Machine-learning estimates, not calculations

* wurtzite GaN (space group P63mc), Na on Ga's site next to Zn on Ga's site: ML-estimated HSE06 binding energy for all-neutral constituents 0.85 eV
* zinc-blende SiGe (space group F-43m), first-neighbour pair formed by Pd substituting for Ge and a single Si vacancy, an ordered alloy: ML-HSE06 binding energy (positive if they attract) (Pd_Ge(0) + v_Si(-1) → Pd_Ge–v_Si(-1)) 1.75 eV
* monoclinic ZrO2, single Re atom replacing Zr adjacent to In substituting for Zr: ML-predicted HSE06 pair binding energy at total charge +2 0.75 eV
* beta-Si3N4 (space group P63/m), Si vacancy next to a Na_i interstitial: surrogate HSE06 binding energy in the neutral charge state 6.2 eV